Learned estimates of DFT results for real and hypothetical materials (not first-principles results):

With ML-PBEsol, we obtain for the (10-11) facet of Au₃CuY₃CaSi₄ in P6₃/mmc a surface formation energy of 1.33 J m⁻².
Calculations on Nb3Sc2S2 in R-3m with ML-r²SCAN+rVV10 yield a ΔEf of -1.00 eV atom⁻¹.
Calculations on Pt₃Sn(111)/ML Bi₂Te₃ with ML-r²SCAN+rVV10 yield a work per unit area to rigidly separate the interface of 1.13 J m⁻².
With ML-HSE06+SOC, we obtain for GaAs₁₋ₓPₓ (x = 0.75)/Al₀.₀₆₂₅Ga₀.₉₃₇₅P₀.₆₈₇₅Sb₀.₃₁₂₅, (110) orientation, at the in-plane lattice constant of GaAs (remark: this method failed a lab check) an Ec(Al₀.₀₆₂₅Ga₀.₉₃₇₅P₀.₆₈₇₅Sb₀.₃₁₂₅) - Ec(GaAs₀.₂₅P₀.₇₅) of 0.14 eV.
Calculations on rock-salt NaI(100)/cubic ZnSe(110) with ML-r²SCAN+rVV10 (remark: this method failed a lab check) yield an interfacial work of separation of 0.20 J m⁻².
Calculations on HfO₂–MgO–WO₃ glass (67 mol% HfO₂, 17 mol% MgO, 16 mol% WO₃) with ML-r²SCAN+rVV10 (remark: a learned potential made the glass) yield an E_form of -3.31 eV atom⁻¹.
With ML-r2SCAN, we obtain for ScMgCu in P-62m a ΔEf of -0.14 eV atom⁻¹.
Calculations on dilute-limit Ge incorporation in fcc Rh with ML-r2SCAN yield an enthalpy of solution from the pure element of -0.80 eV.
With ML-r2SCAN, we obtain for the (01-12) facet of Ni₃ZnO₇ in R-3 an adsorption energy of H₂O calculated with the r²SCAN functional of -1.09 eV.
Calculations on a S monovacancy (V(S)) in RhSc₃S₆ in R-3 (under the most favorable growth conditions for the defect) with ML-r²SCAN with HSE06 band edges (remark: further charges may be stable) yield a ΔHf (EF = E_VBM + Eg/2) of 2.39 eV.
Calculations on As2GeF5 in P1 with ML-HSE06 yield a high-frequency dielectric constant of 2.90.
Calculations on TiGe in P4/mmm with ML-PBEsol yield a G of 45.1 GPa.
With ML-r²SCAN with HSE06's shift, we obtain for Sc₂O₃–SiO₂–Ta₂O₅ glass (52.8 mol% Sc₂O₃, 40 mol% SiO₂, 7.2 mol% Ta₂O₅) (remark: a learned potential made the glass; this method failed a lab check) a predicted Tauc gap of 5.48 eV.
Calculations on I-42d ZnSiAs2(100) on Pnma SrCO3(001) with ML-r²SCAN+rVV10 with HSE06 band edges yield an Ev(ZnSiAs₂) - Ev(SrCO₃) of 2.24 eV.
Calculations on orthorhombic SiSe₂(100)/TiO₂(110) (P4₂/mnm) with ML-r²SCAN+rVV10 with HSE06 band edges yield an Ev(SiSe₂) - Ev(TiO₂) of 1.69 eV.
Calculations on Ga₂Zr₄NSb in P-6m2 with ML-r2SCAN yield a plasma frequency of 3.46 eV.